# Estimates from a network trained on simulations for known or invented materials

Crystal	Symmetry	Functional	Remark	Result
Zr7N8(10-12)	P-3m1, trigonal	ML-r2SCAN meta-GGA	-	surface energy 1.73 J/m^2
YGa0.25Lu0.75O3/SrHfO3 on GdScO3(001)	-	an ML model of a dielectric-dependent hybrid + SOC	this method failed a lab check	valence-band offset (first layer minus the second layer) 0.94 eV
CoNi3Rh3	Cmmm	ML-r2SCAN meta-GGA	-	bulk elastic modulus 227 GPa
La-doped hcp-Co at 750 K	-	ML-r2SCAN meta-GGA	-	GB segregation free energy -1.80 eV